Machine-learning estimates for possibly hypothetical materials:

At the ML-r2SCAN+rVV10 with HSE06 band edges level, a cubic Laves phase PrPt2 (100) contact to cubic silicon (110) (remark: this method failed a lab check; 4f levels left out) shows an electron Schottky barrier of 0.7 eV.
At the ML-r2SCAN+rVV10 with HSE06 band edges level, a hexagonal tungsten carbide (11-20) contact to cubic gadolinium gallium garnet (110) (remark: this method failed a lab check; 4f levels left out) shows an electron Schottky barrier of 1.2 eV.
At the ML-r2SCAN+rVV10 with HSE06 band edges level, a fluorite-type praseodymium dihydride (110) contact to rhombohedral cesium oxide (0001) (remark: this method failed a lab check; 4f levels left out) shows an electron Schottky barrier of 0.8 eV.
At the ML-r2SCAN+rVV10 with HSE06 band edges level, a titanium disilicide (010) (Cmcm) contact to rhombohedral magnesium titanate (0001) (remark: this method failed a lab check) shows an electron Schottky barrier of 0.6 eV.
According to ML-r2SCAN+rVV10 with HSE06 band edges, a trigonal dititanium oxide (0001) contact to hexagonal sodium phosphide (10-10) (remark: this method failed a lab check) has an electron Schottky barrier of -0.3 eV.
At the ML-r2SCAN+rVV10 with HSE06 band edges level, a tetragonal tantalum dioxide (100) contact to monoclinic zirconia (11-1), coincidence cell 3 (remark: this method failed a lab check) shows an electron Schottky barrier of 1.0 eV.
At the ML-r2SCAN+rVV10 with HSE06 band edges level, a tetragonal Ta2Se (001) contact to rhombohedral indium fluoride (01-12), coincidence cell 2 (remark: this method failed a lab check) shows an electron Schottky barrier of 0.2 eV.
According to ML-r2SCAN+rVV10 with HSE06 band edges, a cubic cobalt disilicide (111) contact to trigonal CaZn2As2 (10-11), coincidence cell 3 (remark: this method failed a lab check) has an electron Schottky barrier of 0.9 eV.
According to ML-r2SCAN+rVV10 with HSE06 band edges, an orthorhombic Ti3B4 (001) contact to cubic lithium antimonide (110), coincidence cell 3 (remark: this method failed a lab check) has an electron Schottky barrier of 0.3 eV.
According to ML-r2SCAN+rVV10 with HSE06 band edges, P63/mmc Co(0001) on P-3m1 La2O2Se(01-11) (remark: this method failed a lab check) has an electron Schottky barrier of 1.2 eV.
At the ML-r2SCAN+rVV10 with HSE06 band edges level, Fm-3m Al(100) on I213 Hg3S2Cl2(100) (remark: this method failed a lab check) shows an electron Schottky barrier of 0.4 eV.
At the ML-r2SCAN+rVV10 with HSE06 band edges level, a bcc tantalum (110) contact to tetragonal copper aluminum disulfide (101) (remark: this method failed a lab check) shows an electron Schottky barrier of 1.4 eV.
According to ML-r2SCAN+rVV10 with HSE06 band edges, a tetragonal pentatungsten trisilicide (110) contact to tetragonal thorium oxysulfide (001) (remark: this method failed a lab check) has an electron Schottky barrier of -0.2 eV.
According to ML-r2SCAN+rVV10 with HSE06 band edges, a tetragonal tungsten monoboride (001) contact to rock-salt magnesium oxide (100) (remark: this method failed a lab check) has an electron Schottky barrier of 3.4 eV.
At the ML-r2SCAN+rVV10 with HSE06 band edges level, a cubic titanium nitride (100) contact to rhombohedral gallium fluoride (01-12) (remark: this method failed a lab check) shows an electron Schottky barrier of 0.8 eV.
At the ML-r2SCAN+rVV10 with HSE06 band edges level, a hexagonal nickel antimonide (10-10) contact to PbFCl-type calcium hydride bromide (001) (remark: this method failed a lab check) shows an electron Schottky barrier of 2.4 eV.
At the ML-r2SCAN+rVV10 with HSE06 band edges level, a fcc platinum (111) contact to tetragonal thallium indium diselenide (100) (remark: this method failed a lab check) shows an electron Schottky barrier of 0.3 eV.
According to ML-r2SCAN+rVV10 with HSE06 band edges, a cubic HoTl (110) contact to tetragonal tellurium dioxide (101) (remark: this method failed a lab check; 4f levels left out) has an electron Schottky barrier of 1.1 eV.
According to ML-r2SCAN+rVV10 with HSE06 band edges, an orthorhombic V3B4 (001) contact to orthorhombic antimony selenide (100) (remark: this method failed a lab check) has an electron Schottky barrier of 0.6 eV.
According to ML-r2SCAN+rVV10 with HSE06 band edges, a CaCu5-type ThIr5 (10-10) contact to tetragonal InGaP2 (112) [zincblende (110)], coincidence cell 3 (remark: this method failed a lab check) has an electron Schottky barrier of 0.8 eV.
At the ML-r2SCAN+rVV10 with HSE06 band edges level, a cubic TiIr3 (110) contact to cubic rubidium calcium fluoride (100), coincidence cell 3 (remark: this method failed a lab check) shows an electron Schottky barrier of 2.5 eV.
According to ML-r2SCAN+rVV10 with HSE06 band edges, a fcc palladium (110) contact to hexagonal silicon nitride (0001) (remark: this method failed a lab check) has an electron Schottky barrier of 4.6 eV.
According to ML-r2SCAN+rVV10 with HSE06 band edges, an orthorhombic Zr2Se (010) contact to cubic ceria (111) (remark: this method failed a lab check) has an electron Schottky barrier of 0.7 eV.
According to ML-r2SCAN+rVV10 with HSE06 band edges, a fcc nickel (100) contact to orthorhombic thallium iodide (001) (remark: this method failed a lab check) has an electron Schottky barrier of 0.6 eV.